Properties predicted by machine learning for possibly hypothetical materials (not first-principles results).

Task: estimate the ML-r2SCAN result for Ti2Co6N (space group Fm-3m).
Answer: ε2^inter(0.5 eV) 32

Q: What does ML-r2SCAN give for In₂Si₃Sn₃Rh₂ (space group No. 129)?
A: The ε2^inter(0.5 eV) is 90.

Task: estimate the ML-r2SCAN result for Y₃P₄Ge₄ (space group No. 71).
Answer: ε2^inter(0.5 eV) 37

Q: What does ML-r2SCAN give for LaDyTe (space group P4/nmm)?
A: The ε2^inter(0.5 eV) is 48.

Q: What does ML-r2SCAN give for Sc₂PdZn (space group No. 123)?
A: The ε2^inter(0.5 eV) is 46.

Q: What does ML-r2SCAN give for Sr8Si20Pd9Rh3 (space group Imm2)?
A: The ε2^inter(0.5 eV) is 57.

Task: estimate the ML-r2SCAN result for Mg₆Si₂C (space group No. 225).
Answer: ε2^inter(0.5 eV) 3.1

Q: What does ML-r2SCAN give for La₂Rh₃Ga (space group No. 166)?
A: The ε2^inter(0.5 eV) is 40.

Task: estimate the ML-r²SCAN+U result for Sr₃Cd₂IrO₉ (space group No. 164).
Answer: ε2^inter(0.5 eV) 6

Q: What does ML-r2SCAN give for Y₅CoZn₄ (space group No. 123)?
A: The ε2^inter(0.5 eV) is 44.

Task: estimate the ML-r2SCAN result for NpSc6Zn3Si6Sn15 (space group P4/mbm).
Answer: ε2^inter(0.5 eV) 95

Task: estimate the ML-r2SCAN result for NiCo₂Pt₂ (space group No. 139).
Answer: ε2^inter(0.5 eV) 82